In place of calculations or measurements, all entries below give a machine-learned model's estimate of what the named method would yield. Some random noise has been added.

The ML-HSE06 prediction for the full dissociation energy (cost of separating the cluster into a vacancy and individual dopants, all neutral) of a vacant site bordered by two Ga and two S in substitutional positions in silicon is 7.98 eV.
With ML-HSE06, the binding energy (positive if they attract) (between neutral defects) for F on Si's site next to Na on Si's site in diamond cubic Si (Fd-3m) is 3.6 eV.
Checked the ML-HSE06 binding energy for neutral pair from neutral constituents (energy cost of separating the pair) for Zr on Ge's site next to interstitial Al in diamond-cubic Ge (Fd-3m) and got 3.0 eV.
In this work, the binding energy (positive if they attract) (between neutral defects) for Ca on Ge's site next to Cr on Si's site in zinc-blende SiGe (F-43m, an ordered alloy) at the ML-HSE06 level is 2.1 eV.
Here the E_bind (positive if bound) for neutral pair from neutral constituents for In(Ge)–Zr(i) in Ge is given by ML-HSE06 as 1.5 eV.
[ML-HSE06] The binding energy of the complex (neutral pair from neutral constituents, positive = bound) for a Pd–P defect pair (Pd_Si–P_Si) in zinc blende GeSi (an ordered alloy) is 1.6 eV.
For the binding energy (positive if they attract) (between neutral defects) for indium at the silicon position adjacent to hafnium at the germanium position in zincblende SiGe (F-43m, an ordered alloy), the ML-HSE06 value is about 0.1 eV.
ML-HSE06 predicts the E_bind (> 0 is attractive) for neutral defects for a defect pair of a substitutional bromine atom and hydrogen at an interstitial site in diamond-cubic germanium to be 1.85 eV.
ML-HSE06 predicts the binding energy (positive if they attract) (between neutral defects) for B on Si's site next to interstitial B in zinc-blende SiGe (F-43m, an ordered alloy) to be about 1.9 eV.
Note that the ML-HSE06 stepwise interstitial binding energy for the defect in diamond cubic Si made by adding the Co_i defect to the Te3V complex (remark: all defects neutral) is 1.54 eV.
The binding energy Eb (positive means attraction) for neutral pair from neutral constituents for interstitial Al next to interstitial Ni in diamond cubic Si (Fd-3m), according to ML-HSE06, is 1.06 eV.
The ML-HSE06 number for the E_bind (neutral defects, positive = bound) of interstitial Ni next to interstitial Ru in diamond cubic Si (Fd-3m) is 1.2 eV.
If you need the incremental interstitial binding energy for the defect in Ge made by adding the Al_i defect to a single Sb4V defect (remark: all defects neutral), ML-HSE06 gives about 3.00 eV.
The table lists the ML-HSE06 pairing energy (neutral defects, energy cost of separating the pair) for Au on Si's site next to Hf on Si's site in diamond cubic Si (Fd-3m) as 1.0 eV.
The ML-HSE06 prediction for the total binding energy of the C2Te2V complex in diamond-cubic Ge (Fd-3m) (remark: all defects neutral) is 5.3 eV.
In the case of a nearest-neighbor Nb_Ge–Na_i pair in Ge, the complex binding energy (positive if bound) for neutral pair from neutral constituents from ML-HSE06 is 0.8 eV.
